Surrogate-model predictions (not calculations)

Formula  Method  Remark  Threshold shift [V]
stack with a mixed oxide of cesium (75%) and rubidium (25%) between amorphous SiO2 and amorphous HfO2  ML-DFT-r2SCAN  a learned potential made the glass; this method failed a lab check; the HfO2 is largely crystalline  -2.19
stack with a mixed oxide of promethium (50%) and germanium (50%) between amorphous SiO2 and amorphous HfO2  ML-DFT-r2SCAN  a learned potential made the glass; this method failed a lab check; the HfO2 is largely crystalline  -0.29
stack with Ti oxide between amorphous SiO2 and amorphous HfO2 at a coverage of 3.6×10¹⁴ cations/cm²  ML-DFT-r2SCAN  a learned potential made the glass; this method failed a lab check; the HfO2 is largely crystalline  -0.09
stack with a mixed oxide of barium (75%) and thallium (25%) between amorphous SiO2 and amorphous HfO2  ML-DFT-r2SCAN  a learned potential made the glass; this method failed a lab check; the HfO2 is largely crystalline  -1.33
stack with a mixed oxide of gadolinium (75%) and beryllium (25%) between amorphous SiO2 and amorphous HfO2  ML-DFT-r2SCAN  a learned potential made the glass; this method failed a lab check; the HfO2 is largely crystalline  -0.35
stack with a mixed oxide of boron (50%) and thorium (50%) between amorphous SiO2 and amorphous HfO2  ML-DFT-r2SCAN  a learned potential made the glass; this method failed a lab check; the HfO2 is largely crystalline  -0.33
amorphous SiO2/HfO2 with an oxide layer of 50% Ca and 50% Sm  ML-DFT-r2SCAN  a learned potential made the glass; this method failed a lab check; the HfO2 is largely crystalline  -0.72
amorphous SiO2/HfO2 with an oxide layer of 75% U and 25% Tm  ML-DFT-r2SCAN  a learned potential made the glass; this method failed a lab check; the HfO2 is largely crystalline  -0.15
amorphous SiO2/HfO2 with an oxide layer of 75% Ca and 25% Li  ML-DFT-r2SCAN  a learned potential made the glass; this method failed a lab check; the HfO2 is largely crystalline  -0.87
stack with a mixed oxide of calcium (50%) and vanadium (50%) between amorphous SiO2 and amorphous HfO2  ML-DFT-r2SCAN  a learned potential made the glass; this method failed a lab check; the HfO2 is largely crystalline  -0.46
stack with a mixed oxide of gallium (75%) and vanadium (25%) between amorphous SiO2 and amorphous HfO2  ML-DFT-r2SCAN  a learned potential made the glass; this method failed a lab check; the HfO2 is largely crystalline  0.08
stack with a mixed oxide of yttrium (75%) and terbium (25%) between amorphous SiO2 and amorphous HfO2  ML-DFT-r2SCAN  a learned potential made the glass; this method failed a lab check; the HfO2 is largely crystalline  -0.40
SmO_x-inserted amorphous SiO2/HfO2  ML-DFT-r2SCAN  a learned potential made the glass; this method failed a lab check; the HfO2 is largely crystalline  -0.49
stack with a mixed oxide of titanium (75%) and aluminum (25%) between amorphous SiO2 and amorphous HfO2  ML-DFT-r2SCAN  a learned potential made the glass; this method failed a lab check; the HfO2 is largely crystalline  0.01
stack with a mixed oxide of samarium (50%) and protactinium (50%) between amorphous SiO2 and amorphous HfO2  ML-DFT-r2SCAN  a learned potential made the glass; this method failed a lab check; the HfO2 is largely crystalline  -0.24
stack with a mixed oxide of molybdenum (75%) and beryllium (25%) between amorphous SiO2 and amorphous HfO2  ML-DFT-r2SCAN  a learned potential made the glass; this method failed a lab check; the HfO2 is largely crystalline  -0.12
stack with a mixed oxide of calcium (50%) and dysprosium (50%) between amorphous SiO2 and amorphous HfO2  ML-DFT-r2SCAN  a learned potential made the glass; this method failed a lab check; the HfO2 is largely crystalline  -0.66
amorphous SiO2/HfO2 gate stack with 3.6×10¹⁴ cations/cm² in its 50% Mg–50% Sc oxide dipole layer  ML-DFT-r2SCAN  a learned potential made the glass; this method failed a lab check; the HfO2 is largely crystalline  -0.26
stack with a mixed oxide of lutetium (50%) and promethium (50%) between amorphous SiO2 and amorphous HfO2  ML-DFT-r2SCAN  a learned potential made the glass; this method failed a lab check; the HfO2 is largely crystalline  -0.40
amorphous SiO2/HfO2 with an oxide layer of 75% Mo and 25% Zr  ML-DFT-r2SCAN  a learned potential made the glass; this method failed a lab check; the HfO2 is largely crystalline  -0.21
amorphous SiO2/HfO2 with an oxide layer of 75% W and 25% Sr  ML-DFT-r2SCAN  a learned potential made the glass; this method failed a lab check; the HfO2 is largely crystalline  -0.50
stack with Tb oxide between amorphous SiO2 and amorphous HfO2 at a coverage of 10.9×10¹⁴ cations/cm²  ML-DFT-r2SCAN  a learned potential made the glass; this method failed a lab check; the HfO2 is largely crystalline  -0.41
amorphous SiO2/HfO2 gate stack with 10.9×10¹⁴ cations/cm² in its 50% Li–50% Ta oxide dipole layer  ML-DFT-r2SCAN  a learned potential made the glass; this method failed a lab check; the HfO2 is largely crystalline  -0.63
stack with a mixed oxide of tungsten (75%) and tantalum (25%) between amorphous SiO2 and amorphous HfO2  ML-DFT-r2SCAN  a learned potential made the glass; this method failed a lab check; the HfO2 is largely crystalline  -0.22